Surrogate-model predictions

{"compound": "film of cubic LaPd3(111) on CsCl-type SmRh(111)", "method": "ML-r2SCAN+rVV10", "work of separation [J/m²]": 2.7}
{"compound": "film of δ-NbN(100) on cubic Li3Sb(110)", "method": "ML-r2SCAN+rVV10", "remark": "this method failed a lab check: work of separation", "work of separation [J/m²]": 1.2}